{"formula": "LaGaO3/AgTaO3 interface (substrate: BaTiO3(001))", "xc": "an ML model of a dielectric-dependent hybrid + spin-orbit coupling", "remark": "this method failed a lab check", "VBO (first layer − the second layer) [eV]": -0.6}
{"formula": "CsU2O4F5", "sg": "Cmcm, #63", "xc": "ML-HSE06", "predicted Eg [eV]": 4.7}
{"formula": "non-crystalline Al2O3-CaO-GeO2 (molar ratio 57.5:28.3:14.2)", "xc": "ML-r²SCAN+rVV10", "remark": "a learned potential made the glass", "density (d) [g/cc]": 3.2}
{"formula": "FeCoN2", "sg": "P21/m, #11", "xc": "ML-r2SCAN", "ωp [eV]": 2.2}
{"formula": "CsIn2SbAs", "sg": "I4mm, #107", "case": "(110)-oriented surface", "xc": "ML-r2SCAN", "surface energy [J/m2]": 0.3}
{"formula": "Sr3Dy3PdRhC2", "sg": "Pm-3m", "xc": "ML-r2SCAN", "ωp [eV]": 2.7}
{"formula": "In0.5Ga0.5As0.5P0.5/Al0.8125Ga0.1875As on GaAs(001)", "xc": "ML-HSE06 + spin-orbit coupling", "remark": "this method failed a lab check", "CBO (second layer − the first layer) [eV]": 0.3}
{"formula": "a-SiO2/a-HfO2 interface with Ce–La oxide interlayer (cation ratio 75:25)", "xc": "ML-r2SCAN", "remark": "a learned potential made the glass; this method failed a lab check; the HfO2 is largely crystalline", "threshold voltage shift [V]": -0.51}
{"formula": "MgSe2O5", "sg": "Pbcn, #60", "case": "Cl_O, at the chemical potential limit most favorable to the defect", "xc": "ML-r²SCAN with HSE06 band edges", "remark": "further charges may be stable", "defect formation energy E^f for a mid-gap Fermi level [eV]": 2.4}
{"formula": "alpha-NaFeO2-type KBiS2", "xc": "ML-HSE06", "electronic dielectric constant": 6.8}
{"formula": "amorphous P57Mo43 oxynitride with 6% N", "xc": "ML-r²SCAN+rVV10", "remark": "a learned potential made the glass", "E [GPa]": 52}
{"formula": "AgCuCdGeS4", "sg": "I-4, #82", "case": "(001)-oriented surface", "xc": "ML-r²SCAN+rVV10", "surface energy [J/m2]": 0.6}
{"formula": "InCr3S6", "sg": "P63/mcm, #193", "case": "migration of the S vacancy, path: the easiest", "xc": "ML-r²SCAN on a learned potential's paths", "Em [eV]": 1.4}
{"formula": "P63/mmc Mg(10-11) on F-43m TiPtGe(100)", "xc": "ML-r²SCAN+rVV10 with HSE06 band edges", "remark": "this method failed a lab check", "n-type barrier height [eV]": 0.8}
{"formula": "La3Ge6B2Pd", "sg": "P63/mmc, #194", "xc": "ML-rev-vdW-DF2", "predicted Eg [eV]": 0.0}
{"formula": "Ga4SnO7", "sg": "Pmn21, #31", "case": "Mn_Ga", "xc": "ML-HSE06", "remark": "further charges may be stable", "(+/0) donor level above the valence band [eV]": 0.8}